# Values estimated by a neural network for possibly hypothetical materials

Calculations on ZnPt2Ni3 (P21/m) with ML-r2SCAN meta-GGA yield an optical reflectivity R at 650 nm of 67.9 %.

Calculations on NaRa4CuO4(CO3)2 (I-42m) with ML-r2SCAN shifted to the HSE06 gap yield an optical absorption edge at 1 μm⁻¹ (direct transitions only) of 3.64 eV.